Surrogate-model predictions

Q: What does ML-HSE06 give for a substitutional Lu impurity at the Hf site next to a substitutional Na impurity at the Zr site in hafnium zirconate (Pc) (modeled as an ordered alloy)?
A: The complex binding energy (positive means attraction) for Lu_Hf^-1 + Na_Zr^-3 ⇌ (Lu_Hf–Na_Zr)^-4 is -0.39 eV.

Q: What does ML-estimated HSE06 give for a substitutional As impurity at the Al site next to a substitutional C impurity at the O site in alpha-aluminium oxide (R-3c)?
A: The complex binding energy (positive means attraction) for As_Al^+2 + C_O^+3 ⇌ (As_Al–C_O)^+5 is -1.07 eV.